Estimates from a network trained on simulations for possibly hypothetical materials (not first-principles results)

When the Si_{Ca} defect in rhombohedral calcium diazenide (space group R3̄m) is calculated with an ML model of the study of a defect (r²SCAN+rVV10, against HSE06's band edges, with one trapped carrier's self-interaction removed) (remark: further charges may be stable), the formation energy of the defect with the Fermi level at mid-gap, under growth conditions that favour it is 3.36 eV.

When the (112̄0) facet of hexagonal Nd₃NiAlS₇ (space group P6₃) is calculated with ML-r²SCAN, the surface energy is 0.79 J/m2.

We ran ML-r²SCAN on a-Si₀.₆₉Al₀.₂₁B₀.₁Ox (remark: a learned potential made the glass) and found that its static dielectric constant is 4.25.

We ran ML-r²SCAN+rVV10 on amorphous Ta64Ti19P17 oxide (remark: a learned potential made the glass) and found that its modulus of elasticity is 85 GPa.

We ran an ML model of the study of a defect (r²SCAN, against HSE06's band edges) on the Ge_{P} defect in tetragonal cadmium diphosphide (space group P4₃2₁2) (remark: further charges may be stable) and found that its formation energy of the defect with the Fermi level at mid-gap, under growth conditions that favour it is 0.81 eV.

When amorphous Fe74Ti15Ga11 is calculated with ML-r²SCAN (remark: a learned potential made the glass), the formation energy per atom (E_form) is 0.02 eV atom⁻¹.

When Co2NiGa (space group P4/nmm) is calculated with ML-r²SCAN, the G-modulus is 81 GPa.

When the interface of Ga₀.₄₃₇₅In₀.₅₆₂₅As with MgTe₀.₆₈₇₅Se₀.₃₁₂₅ on GaSb(001) is calculated with ML-HSE06 + spin-orbit coupling (remark: this method failed a lab check), the conduction band offset E_c(MgSe₀.₃₁₂₅Te₀.₆₈₇₅) − E_c(In₀.₅₆₂₅Ga₀.₄₃₇₅As) is 1.55 eV.